- Sr2PdS3 (space group Ama2): ML-hybrid DFT (HSE06) high-frequency dielectric constant 5.6
- trigonal B22P3S4 (space group P-3m1): ML-DFT (r2SCAN) ε_∞ (r2SCAN) 6.1